crystal	symmetry	system	functional	remark	result
LiBaBiMoO6	Pna21	-	ML-r²SCAN	-	modulus of rigidity 19.0 GPa
HoPO4	P6_422	-	ML-r²SCAN	-	mh* 3.3 mₑ
Mg2NBr	R-3m	(10-14) slab	ML-r²SCAN	-	VBM depth below vacuum 4.78 eV
GaAs/In0.3125Al0.6875As0.125P0.875, pseudomorphic on GaP(001)	-	-	ML-HSE06 + spin-orbit coupling	this method failed a lab check	barrier height for electrons going from GaAs to In0.3125Al0.6875As0.125P0.875 -0.39 eV
orthorhombic ThSe2(001) covered by cubic Pt(111), lattice match 2	-	-	ML-r²SCAN+rVV10 with HSE06 band edges	this method failed a lab check	Schottky barrier Φn 0.49 eV
Ba2SiO4	P2_1/c	(10-1) slab, from the bulk band edges	ML-r²SCAN	-	VBM depth below vacuum 5.20 eV
Ga(010)/berlinite-structured AlPO4(10−12)	-	-	ML-r²SCAN+rVV10 with HSE06 band edges	-	Schottky barrier Φn 2.91 eV
AuScTa2N	P4/mmm	-	ML-r²SCAN	-	plasma energy 4.00 eV
Ba3AsBO3	P6_3/mmc	-	ML-r²SCAN	-	high-frequency dielectric constant ε∞ (r2SCAN) 4.92
CrSi/AlGaN2(10-10) Schottky contact	-	-	ML-r²SCAN with HSE06 band edges	this method failed a lab check	Schottky barrier Φn 1.66 eV
LiMgBi	P2221	temperature: 300	ML-r²SCAN+rVV10	-	average lattice thermal conductivity κL at 300 K without isotope scattering (Boltzmann transport equation, r2SCAN) 3.04 W/(m·K)
NiAl(110)/monoclinic tungsten trioxide-structured WO3(010)	-	-	ML-r²SCAN+rVV10	this method failed a lab check	work of separation W_sep 0.89 J/m^2
TiK2Cl2F4	C2/m	-	ML-r²SCAN	-	conduction-band effective mass 16.0 mₑ
cubic InP(110) covered by hexagonal Zn(0001)	-	-	ML-r²SCAN+rVV10 with HSE06 band edges	this method failed a lab check	Schottky barrier Φn 0.36 eV
Au3TiAl2	P4/mmm	-	ML-r²SCAN	-	modulus of rigidity 40.7 GPa
IrCuZrKO6	R3m	-	ML-r²SCAN	-	predicted band gap Eg 0.00 eV